Estimates for ideal, clean interfaces

formula; functional; remark; ideal work of separation [J/m^2]
ThGe (100) deposited on YZn (100); ML-estimated r2SCAN+rVV10; -; 2.05
WC (101̄0) deposited on MgAg (100); ML-estimated r2SCAN+rVV10; -; 2.92
I4/mmm Pr2O2Te(103) on Fd-3m ZnGa2O4(110); ML-estimated r2SCAN+rVV10; -; 1.33
Re (0001)/ZrC (110) (rock salt type) interface; ML-estimated r2SCAN+rVV10; this method has passed no lab check, and failed one on pairs that react; 4.92
TiH₂ (101) deposited on CaCrO₄ (110); ML-estimated r2SCAN+rVV10; this method failed a lab check: work of separation; 1.23
PtGe (001) deposited on YSi (111); ML-estimated r2SCAN+rVV10; -; 2.21
Pt₂Ge₃ (001) deposited on FePd (101); ML-estimated r2SCAN+rVV10; -; 2.64
YB₂ (112̄0) deposited on Ni₂Si (101); ML-estimated r2SCAN+rVV10; -; 3.4
NiAl(110) on Mo2N(100) (anti-anatase structure); ML-estimated r2SCAN+rVV10; this method has passed no lab check, and failed one on pairs that react; 2.99
Ac (111) deposited on BAs (111)A; ML-estimated r2SCAN+rVV10; this method failed a lab check: work of separation; 2.26
PbSe (110) deposited on Zn₂SnO₄ (001) [spinel (100)]; ML-estimated r2SCAN+rVV10; -; 1.15
P4/nmm ZrSiSe(001) on P63/mmc AlTi4N3(0001); ML-estimated r2SCAN+rVV10; -; 2.73
P6/mmm ThIr5(10-10) on Pnma CoB(210); ML-estimated r2SCAN+rVV10; -; 3.92
Nb (110) deposited on IrGe (001); ML-estimated r2SCAN+rVV10; -; 4.06
Immm V3B4(110) on Fm-3m CaSe(100); ML-estimated r2SCAN+rVV10; this method failed a lab check: work of separation; 1
NbAu₂ (101̄0) deposited on Ba₃SnO (110); ML-estimated r2SCAN+rVV10; -; 1.74
Im-3m V(100) on Fm-3m Cu(110); ML-estimated r2SCAN+rVV10; -; 3.53
SrCN₂ (011̄2) deposited on Sb₂S₃ (100); ML-estimated r2SCAN+rVV10; -; 0.4
P21/m ZrSe3(001) on C2/m Zn2V2O7(021); ML-estimated r2SCAN+rVV10; -; 0.23
Ni₃N (101̄1) deposited on TaB₂ (101̄1); ML-estimated r2SCAN+rVV10; -; 4.61
Ir (111)/Ti-terminated Ti₂SC (0001) (211 MAX type) interface; ML-estimated r2SCAN+rVV10; this method has passed no lab check, and failed one on pairs that react; 5.93
CoAl (110)/B-terminated MgB₂ (0001) (aluminium diboride type) interface; ML-estimated r2SCAN+rVV10; this method has passed no lab check, and failed one on pairs that react; 4.77
IrO₂ (101) deposited on Sr₂ZnN₂ (110); ML-estimated r2SCAN+rVV10; this method failed a lab check: work of separation; 2.06
RuAl (110) deposited on Ti₅Si₃ (101̄0); ML-estimated r2SCAN+rVV10; -; 5.01